Within ML-r²SCAN+rVV10 with HSE06 band edges, F-43m InSb(110) on C2/m Ga2O3(100) is found to have a valence offset (film less substrate) of 3.22 eV.